ML estimates for real and hypothetical materials (not first-principles results).

Pd₂PtGa (space group No. 59)
functional: ML-r2SCAN
estimated VBM–CBM gap: 0.00 eV

BaCu₄Se₄ (space group No. 147)
functional: ML-PBEsol
estimated VBM–CBM gap: 0.00 eV

Cs₂HgNiCl₆ (space group No. 139)
functional: ML-r2SCAN+rVV10
estimated VBM–CBM gap: 1.27 eV

Li4CaB2N4 (space group P-1)
functional: ML-r2SCAN
estimated VBM–CBM gap: 3.62 eV